# Properties predicted by machine learning

## Ta5Co4Si (R-3m)
ML-r2SCAN results
shear modulus: 87 GPa

## LiRh₂Ba (#59)
ML-r2SCAN results
estimated band gap: 0.00 eV